Neural-network predictions for real and hypothetical materials.

At the ML-DFT-HSE06 level, As2 Ce4 H6 O6 (#14) shows an ion-clamped dielectric constant of 4.94.

At the ML-r2SCAN+rVV10 level, cubic Sc4C3(110)/perovskite YScO3(001) (remark: this method failed a lab check) shows a work of separation of 2.36 J/m2.

According to ML-r2SCAN+rVV10, bilayer HfTiSe4 (remark: this method failed a lab check) has a work of separation of 0.306 J/m2.

At the ML-r2SCAN+rVV10 level, K4HfZrBr12 (Fm-3m) shows a hole effective mass m_h* of 1.62 m_0.

At the ML-r2SCAN+rVV10 level, P4 Sb1 Sr8 (#12) shows a predicted energy band gap of 0.00 eV.

At the ML-r2SCAN with HSE06's shift level, amorphous Ge4Te70Si26 (remark: a learned potential made the glass; this method failed a lab check) shows a predicted E_g (Tauc) of 0.93 eV.

According to ML-r2SCAN+rVV10 with HSE06 band edges, the V_H defect in C12H18Al2Cl6Se2 (#15) (remark: further charges may be stable) has a (0/−) defect level above the top of the valence band of 3.83 eV.

At the ML-DFT-r2SCAN level, Br1 Cl1 Sr1 (#216) shows a K_0 of 32.5 GPa.

According to ML-DFT-r2SCAN, Al1 Mg1 Rh1 Ti1 (#216) (absolute temperature 300 K) has an isotopically pure κ_ph of 12.5 W/m-K.

At the ML-r2SCAN+rVV10 with HSE06 band edges level, As on Se's site in GaSe (P63/mmc) (remark: further charges may be stable) shows a (0/−) defect level above the top of the valence band of 0.12 eV.

According to ML-r2SCAN+U and HSE06, Cd1 F6 Zr1 (#148) has an ion-clamped dielectric constant of 2.11.

At the ML-r2SCAN with HSE06 band edges level, the F_S defect in Ba1 S1 (#225) (remark: further charges may be stable) shows a (+/0) defect level above the top of the valence band of 3.06 eV.

At the ML-DFT-r2SCAN level, Fe1 Mn1 (#59) (remark: without LO-TO splitting) shows a highest Γ-point phonon frequency of 269 cm-1.

According to an ML model of a learned potential, non-crystalline 70GeO2–30MgO (mol%) has a mass density ρ_m of 3.44 g/cc.

According to ML-r2SCAN with HSE06's shift, non-crystalline Sb19Ge47Se34 (remark: a learned potential made the glass; this method failed a lab check) has a predicted E_g (Tauc) of 0.47 eV.

According to ML-DFT-r2SCAN, B6 Ga2 Ni21 (#225) has a bare plasma frequency ω_pl of 2.86 eV.

At the ML-r2SCAN+rVV10 with HSE06 band edges level, Co(0001) on PbWO4(101) (scheelite structure) shows a Schottky barrier to the conduction band of 1.88 eV.

At the ML-DFT-r2SCAN level, Dy3ScN4 (R-3m) (at 300 K) shows an isotopically pure κ_ph of 10.2 W/m-K.

At the ML-DFT-r2SCAN level, Cd1 Cu1 Ga1 S3 (#8) (remark: without LO-TO splitting) shows a highest Γ-point phonon frequency of 361 cm-1.

According to ML-DFT-r2SCAN, Ba4 Ga3 Pt1 (#4) has a bare plasma frequency ω_pl of 1.65 eV.

According to ML-HSE06 with spin-orbit coupling where it matters, averaged at 300 K, over all directions, Cu2 Mg1 Sn1 Te4 (#121) has an average hole effective mass (HSE06) of 0.49 m_0.

According to ML-r2SCAN+rVV10, orthorhombic K2Se3(100)/orthorhombic BaTiO3(100) (remark: this method failed a lab check) has a work of separation of 0.56 J/m2.

At the ML-HSE06 with spin–orbit coupling level, the In0.1875Al0.8125As0.4375P0.5625/Al0.3125Ga0.6875As heterojunction, strained to ZnSe (110) (remark: this method failed a lab check) shows a valence band discontinuity ΔE_v (positive if higher in In0.1875Al0.8125As0.4375P0.5625) of -0.53 eV.

According to ML-DFT-r2SCAN, a (170) slab of Bi1 La1 Mg1 (#63) has a work function Φ of 3.18 eV.